compound	theory	d_min (film–substrate) [Å]
C2/m TaSb2(10-1) on I4/mmm MoSi2(110), fit 2	ML-r²SCAN+rVV10	2.60
cubic ZnS (110)/ZnGeN2 (010)	ML-r²SCAN+rVV10	1.96
TaGe2 (10-10)/CaSO4 (010)	ML-r²SCAN+rVV10	2.21
Fm-3m LaN(100) on I-42d ZnSiAs2(110)	ML-r²SCAN+rVV10	1.76